Approximate values from a learned model for known or invented materials:

Within ML-r²SCAN, W3Al [P2/m] is found to have an atomisation energy per atom including spin-orbit effects of 6.66 eV/atom.
Within ML-r²SCAN, monoclinic Li4LaMoO6 [C2] is found to have an atomisation energy per atom including spin-orbit effects of 5.23 eV/atom.
Within ML-r²SCAN, tetragonal Sn5Mn4In [P4/mmm] is found to have an atomisation energy per atom including spin-orbit effects of 2.95 eV/atom.
monoclinic Sc2Rh2In3 [C2/m] was studied in ML-r²SCAN, where its atomisation energy per atom including spin-orbit effects equals 4.31 eV/atom.
Within ML-r²SCAN, TiSc2AuN [P4/mmm] is found to have an atomisation energy per atom including spin-orbit effects of 5.52 eV/atom.
C12H8ClN3 [P-1] was studied in ML-r2SCAN+rVV10, where its atomisation energy per atom including spin-orbit effects equals 5.23 eV/atom.
Within ML-r²SCAN, rhombohedral Hf12AgSb2Rh3 [R-3m] is found to have an atomisation energy per atom including spin-orbit effects of 5.80 eV/atom.
Within ML-r²SCAN, orthorhombic Pt4BiSe [Imma] is found to have an atomisation energy per atom including spin-orbit effects of 4.18 eV/atom.
Within ML-r2SCAN+rVV10, orthorhombic LiAg2SnBr5 [Cmc21] is found to have an atomisation energy per atom including spin-orbit effects of 2.80 eV/atom.
Within ML-r²SCAN, tetragonal La2Cu3Ga4Sn [P-4m2] is found to have an atomisation energy per atom including spin-orbit effects of 3.86 eV/atom.
Within ML-r²SCAN, monoclinic Sc4PuAsSe2 [P2/m] is found to have an atomisation energy per atom including spin-orbit effects of 4.81 eV/atom.
Within ML-r²SCAN, rhombohedral La6Si2Ge3Pd4Rh5 [R3] is found to have an atomisation energy per atom including spin-orbit effects of 5.27 eV/atom.